Estimates, from a fitted model

compound | ML-estimated atomic volume [Å³/atom]
HoW3B7 9.9
CrTlOs2 15.5
Hf0.9Zr0.1H2 8.9
NaPb2VF11 14.3
Ba2HgSe3 32
Si11H5ClOF4 (P-1, no. 2) 17.1
Na2CuH4W2O10 11.0
KEu3AgF11 14.5